Approximate values from a learned model for materials that may not exist.

## Cd1 Ga2 Se4 in I4̄
ML-r²SCAN results
Poisson ratio: 0.273